Predictions of a model fitted to DFT

Calculations on Hf$_{2}$Tb [Imma] with ML-r2SCAN meta-GGA yield a formation enthalpy of 0.06 eV/atom. Calculations on Ag$_{2}$PtAsO$_{4}$ [P1] with ML-r2SCAN meta-GGA yield a formation enthalpy of -0.71 eV/atom. With ML-r2SCAN meta-GGA, we obtain for Ta$_{4}$Tl$_{2}$O$_{11}$ [C222$_{1}$] a formation enthalpy of -2.74 eV/atom. With ML-HSEsol, we obtain for Rh$_{2}$TiSc [P4/mmm] a formation enthalpy of -0.95 eV/atom.